Learned estimates of DFT results.

With ML-r2SCAN+rVV10, we obtain for BaAl2GeS6 [P1] (remark: without LO-TO splitting) a highest Γ-point phonon frequency of 484 cm^-1.
With ML-r2SCAN meta-GGA, we obtain for skutterudite SrRu4Sb12 (remark: without LO-TO splitting) a highest Γ-point phonon frequency of 218 cm^-1.
Calculations on NaCeAgAs2 [P-3m1] with ML-HSEsol (remark: without LO-TO splitting) yield a highest Γ-point phonon frequency of 214 cm^-1.
Calculations on InGa5N6 [P3m1] with ML-r2SCAN meta-GGA (remark: without LO-TO splitting) yield a highest Γ-point phonon frequency of 700 cm^-1.
With ML-r2SCAN+U, we obtain for Cr2VRuO6 [R3] (remark: without LO-TO splitting) a highest Γ-point phonon frequency of 663 cm^-1.
With ML-r2SCAN meta-GGA, we obtain for Zn9Al4Sb4Se9 [I-4] (remark: without LO-TO splitting) a highest Γ-point phonon frequency of 361 cm^-1.
With ML-r2SCAN meta-GGA, we obtain for Fe2V2O7 [Fdd2] (remark: without LO-TO splitting) a highest Γ-point phonon frequency of 899 cm^-1.
With ML-r2SCAN meta-GGA, we obtain for Be2Si5Ge3N12 [C2/c] (remark: without LO-TO splitting) a highest Γ-point phonon frequency of 1050 cm^-1.
Calculations on YMg2Sc3S8 [Fd-3m] with ML-r2SCAN meta-GGA (remark: without LO-TO splitting) yield a highest Γ-point phonon frequency of 374 cm^-1.
Calculations on TbMnO4 [I4122] with ML-r2SCAN+U (remark: without LO-TO splitting) yield a highest Γ-point phonon frequency of 861 cm^-1.
With ML-HSE06 hybrid DFT, we obtain for Gd8GaCr7O24 [R-3] (remark: without LO-TO splitting) a highest Γ-point phonon frequency of 723 cm^-1.
With ML-r2SCAN meta-GGA, we obtain for BaSrSiSe4 [P21/m] (remark: without LO-TO splitting) a highest Γ-point phonon frequency of 436 cm^-1.
Calculations on Sr3Li8Si4SnS16 [P-1] with ML-HSEsol (remark: without LO-TO splitting) yield a highest Γ-point phonon frequency of 595 cm^-1.
With ML-r2SCAN+rVV10, we obtain for Sr2OF2 [Ibam] (remark: without LO-TO splitting) a highest Γ-point phonon frequency of 470 cm^-1.
Calculations on MgNbRuGa [F-43m] with ML-r2SCAN meta-GGA (remark: without LO-TO splitting) yield a highest Γ-point phonon frequency of 311 cm^-1.
Calculations on HgSc2S4 [Fd-3m] with ML-r2SCAN meta-GGA (remark: without LO-TO splitting) yield a highest Γ-point phonon frequency of 370 cm^-1.